Output of a DFT surrogate for possibly hypothetical materials

| crystal | symmetry | system | functional | remark | result |
|---|---|---|---|---|---|
| P-3m1 BaMg2As2(0001) with a P63/mmc BN(0001) overlayer | - | - | ML-r²SCAN+rVV10 | this method failed a lab check | separation work 0.37 J/m2 |
| Na3SnGe2P3 | Cm | (010) surface, from the bulk band edges | ML-HSE | - | ionization potential (IP) 4.19 eV |
| non-crystalline HfO2–ZrO2–La2O3 (68.5 mol% HfO2, 21 mol% ZrO2, 10.5 mol% La2O3) | - | - | ML-r²SCAN | a learned potential made the glass | low-frequency dielectric constant 21.3 |
| Sc6Ir2O | P21/c | (010) surface | ML-r²SCAN | - | surface energy γ 1.43 J/m2 |
| monoclinic Sn7H11Br3O | P21/m, #11 | - | ML-r²SCAN+rVV10 | - | conduction-band effective mass 0.61 m₀ |
| tetragonal NaCdSb (sodium cadmium antimonide) | P4/nmm, #129 | In at the Cd position (In_Cd) | ML-r²SCAN+rVV10 with HSE06 band edges | further charges may be stable | (+/0) charge transition level above the VBM 0.33 eV |
| Al0.5625Ga0.4375Sb/InAs on InAs0.375P0.625(001) | - | - | ML-HSE06+SOC | this method failed a lab check | barrier height for holes going from Al0.5625Ga0.4375Sb to InAs 0.47 eV |
| monoclinic Ag3Nb4Fe2 intermetallic | C2/m, #12 | - | ML-r²SCAN | - | bulk modulus B0 136 GPa |
| InBO3 | R-3c | N on O's site | ML-r²SCAN with HSE06 band edges | further charges may be stable | (0/-) charge transition level above the VBM 2.90 eV |
| cubic As3VSe4 | P-43m, #215 | neutral As vacancy (Vac_As), in the arsenic-rich limit | ML-r²SCAN | - | energy of formation 0.60 eV |
| tetragonal ordered MgSn0.5Ge0.5N2 (001) surface | I-42m, #121 | - | ML-r²SCAN | - | surface energy γ 2.14 J/m2 |
| non-crystalline SnO2–SiO2–TiO2–Al2O3 (40.9 mol% SnO2, 28 mol% SiO2, 23.7 mol% TiO2, 7.5 mol% Al2O3) | - | - | ML-r²SCAN+rVV10 | a learned potential made the glass | Young's modulus (Y) 104 GPa |
| cubic SrTiF6 (strontium titanium fluoride) | Fm-3m, #225 | (100) facet | ML-r²SCAN | - | ionization potential (IP) 9.53 eV |
| triclinic C5H6ClN3O2 | P-1, #2 | Mg at the C position (Mg_C) | ML-HSE | further charges may be stable | (0/-) charge transition level above the VBM 2.69 eV |
| Ir(001)/C-terminated W2C(110) (ζ-Fe2N structure) interface | - | - | ML-r²SCAN+rVV10 | this method failed a lab check | ideal work of separation (W_sep) 4.46 J/m2 |
| PtTe on c-BN(110) | - | - | ML-r²SCAN | - | interface energy E_int 3.30 J/m2 |
| α-Ta | - | dilute Sb dopant | ML-r²SCAN | - | heat of solution with respect to the pure elemental solute -0.46 eV |
| orthorhombic La4Te3 (lanthanum telluride) | Pnma, #62 | (120) facet | ML-r²SCAN+D4 | - | surface energy γ 0.75 J/m2 |
| IrSr electrode on amorphous HfSiO4 | - | - | ML-r²SCAN | a learned potential made the glass | work of separation with slabs frozen at the interface geometry 1.98 J/m2 |
| non-crystalline Al0.38Hf0.33Si0.29O0.72N0.72 | - | - | ML-r²SCAN | a learned potential made the glass | low-frequency dielectric constant 13.2 |
| HfPd3/AlGaN2(10-10) Schottky contact | - | - | ML-r²SCAN with HSE06 band edges | this method failed a lab check | n-SBH 1.83 eV |
| rhombohedral Fe6MoO12 (iron molybdenum oxide) | R-3, #148 | (10-11) facet, from the bulk band edges | ML-HSE | - | ionization potential (IP) 7.85 eV |
| orthorhombic SrBi2Nb2O9 (strontium bismuth niobium oxide) | Cmc21, #36 | La at the Sr position (La_Sr) | ML-HSE | further charges may be stable | (+/0) charge transition level above the VBM 3.46 eV |
| monoclinic U4RuPt intermetallic | C2/m, #12 | - | ML-r²SCAN, quasi-harmonic to first order | - | direction-averaged linear expansion coefficient αL(300 K) computed with the r2SCAN functional 9.3 ppm/°C |